Estimates for ideal, clean interfaces

| Compound | Theory | Remark | Work of separation W<sub>sep</sub> [J/m2] |
|---|---|---|---|
| NbGe<sub>2</sub> (10-10)/CuInS<sub>2</sub> (101) | ML-r²SCAN+rVV10 | this method failed a lab check: work of separation | 1.51 |
| Ti<sub>2</sub>InN (0001)/HfB<sub>2</sub> (0001) | ML-r²SCAN+rVV10 | - | 7.85 |
| TiS<sub>3</sub> (001)/HfO<sub>2</sub> (010) (Pbca) | ML-r²SCAN+rVV10 | - | 0.31 |
| Sr(001) on ZnTiO3(10−14) (ilmenite structure) | ML-r²SCAN+rVV10 | this method failed a lab check: a work of adhesion's change between two substrates | 1.49 |
| PtGe (001)/AgAlTe<sub>2</sub> (101) | ML-r²SCAN+rVV10 | this method failed a lab check: work of separation | 1.02 |
| TiN (100)/PaN (100) | ML-r²SCAN+rVV10 | - | 1.99 |
| SrBi<sub>2</sub>Ta<sub>2</sub>O<sub>9</sub> (100)/ThOSe (001) | ML-r²SCAN+rVV10 | - | 0.91 |
| Pnnm RuAs2(101) on Fm-3m LiI(100) | ML-r²SCAN+rVV10 | - | 0.44 |
| hexagonal C (0001)/Zr<sub>2</sub>Se (010) | ML-r²SCAN+rVV10 | - | 0.88 |
| Na (110) coating on Mg-terminated MgB<sub>2</sub> (0001) | ML-r²SCAN+rVV10 | this method has passed no lab check, and failed one on pairs that react | 0.8 |
| LaMg (111)/LaGa<sub>2</sub> (0001) | ML-r²SCAN+rVV10 | - | 2.34 |
| TiGa<sub>3</sub> (001)/fcc Co (100) | ML-r²SCAN+rVV10 | - | 3.95 |
| Mo<sub>3</sub>B<sub>2</sub> (201)/CsGeI<sub>3</sub> (11-20) | ML-r²SCAN+rVV10 | this method failed a lab check: work of separation | 1.51 |
| Sb<sub>2</sub>Te (0001)/Ag<sub>5</sub>SbS<sub>4</sub> (010) | ML-r²SCAN+rVV10 | this method failed a lab check: work of separation | 0.33 |
| LaCd (100)/Cu<sub>3</sub>VSe<sub>4</sub> (100) | ML-r²SCAN+rVV10 | this method failed a lab check: work of separation | 2.27 |
| V<sub>3</sub>B<sub>4</sub> (110)/Tm (10-11) | ML-r²SCAN+rVV10 | - | 3.75 |
| NdMg<sub>2</sub> (100)/Ba<sub>3</sub>SnO (100) | ML-r²SCAN+rVV10 | - | 1.32 |
| NdZn (110)/Pt<sub>5</sub>Se<sub>4</sub> (001) | ML-r²SCAN+rVV10 | - | 2.46 |
| ZrSiO<sub>4</sub> (110)/BeSiN<sub>2</sub> (100) | ML-r²SCAN+rVV10 | - | 1.06 |
| Au (111)/CaSnF<sub>6</sub> (11-20) | ML-r²SCAN+rVV10 | this method failed a lab check: work of separation | 0.38 |
| Ru (0001) coating on Mo<sub>2</sub>C (110) | ML-r²SCAN+rVV10 | this method has passed no lab check, and failed one on pairs that react | 4.56 |
| ZrSi (001)/Tm<sub>2</sub>O<sub>2</sub>S (0001) | ML-r²SCAN+rVV10 | this method failed a lab check: work of separation | 1.85 |
| Pnma SrRuO3(010) on Pm-3m PbTiO3(100) | ML-r²SCAN+rVV10 | this method failed a lab check: work of separation | 2.9 |
| Nb<sub>3</sub>Si (110)/V<sub>2</sub>AlC (0001) | ML-r²SCAN+rVV10 | - | 5.13 |
| ZrN (100)/TiSi (001) | ML-r²SCAN+rVV10 | - | 2.28 |
| Sc<sub>2</sub>S<sub>3</sub> (001)/K<sub>2</sub>O (111) | ML-r²SCAN+rVV10 | - | 1.12 |
| Ni (100)/MnPt (101) | ML-r²SCAN+rVV10 | - | 4.11 |
| monoclinic HfZrO<sub>4</sub> (001) [ferroelectric hafnia (100)]/ZnTe (110) | ML-r²SCAN+rVV10 | - | 0.42 |
| Ag (110)/Mo<sub>2</sub>N (001) | ML-r²SCAN+rVV10 | - | 2.2 |
| P42/mnm IrO2(110) on I4/mmm ZrAl3(001) | ML-r²SCAN+rVV10 | - | 4.18 |
| FePt (100)/CuS (0001) | ML-r²SCAN+rVV10 | - | 3.18 |
| NiSi<sub>2</sub> (111)/Rb<sub>2</sub>Se<sub>3</sub> (110) | ML-r²SCAN+rVV10 | this method failed a lab check: work of separation | 0.6 |